Machine-learning estimates for known or invented materials (not calculations).

α-Zn<sub>3</sub>V<sub>2</sub>O<sub>8</sub>, V/Zn site exchange, charge: 0; ML-r2SCAN meta-GGA; antisite pair formation energy (nearby sites) 2.89 eV
chalcopyrite-ordered Ga<sub>2</sub>SbAs, As_Sb + Sb_As antisite pair, charge: 0; ML-r2SCAN+rVV10; antisite pair formation energy (nearby sites) 0.03 eV
ScIrIn4 in Pmma, In and Ir on each other's sites, charge: 0; ML-r2SCAN meta-GGA; antisite pair formation energy (nearby sites) 2.04 eV
tetragonal Sc<sub>9</sub>S<sub>2</sub> in I4<sub>1</sub>/amd, tetragonal, S_Sc + Sc_S antisite pair, charge: 0; ML-r2SCAN meta-GGA; antisite pair formation energy (nearby sites) 2.75 eV